Formula & Space group & Theory & Longitudinal sound velocity v$_L$ [km s⁻¹] \\
\hline
LuSnZn & F$\bar{4}$3m, #216 & ML-r2SCAN & 3.7 \\
Bi$_4$MgRh$_2$Te & Fmm2, #42 & ML-r2SCAN & 3.1 \\
Ni$_2$S$_4$Sn & Imma, #74 & ML-r2SCAN & 5.4 \\
F$_3$LiZn & Pnma, #62 & ML-r2SCAN & 5.5 \\
AlAs$_2$GeRbSe$_3$ & P3m1, #156 & ML-r²SCAN+rVV10 & 3.6 \\
Ac$_6$Ag$_3$B$_3$Os$_2$Pt$_6$ & I4/mmm, #139 & ML-r2SCAN & 3.5 \\
InMg$_6$Rh & P4/mmm, #123 & ML-r2SCAN & 4.9 \\
La$_2$Li$_{10}$Pd & I4/mmm, #139 & ML-r2SCAN & 3.7 \\
cubic Nb$_{9}$ReB$_{10}$C$_{6}$S$_{4}$ & Fm-3m, no. 225 & ML-r2SCAN & 7.9 \\
Ca$_3$HfRh$_4$ & P4/mmm, #123 & ML-r2SCAN & 4.4 \\
BaCuPd & P$\bar{6}$m2, #187 & ML-r2SCAN & 3.4 \\
Cu$_2$Ga$_4$In$_4$Pt$_7$Zn$_{13}$ & P4/mbm, #127 & ML-r2SCAN & 4.0 \\